Values estimated by a neural network:

Q: What does ML-r2SCAN+U and HSE06 give for ZrPO4 (space group C2/m)?
A: The phonon contribution to the static permittivity is 6.4.

Task: estimate the ML-r2SCAN with HSE06's shift result for a-Zr$_{0.34}$Al$_{0.33}$Si$_{0.17}$Hf$_{0.16}$O$_x$ (remark: a learned potential made the glass; this method failed a lab check).
Answer: refractive index at a wavelength of 633 nm 1.907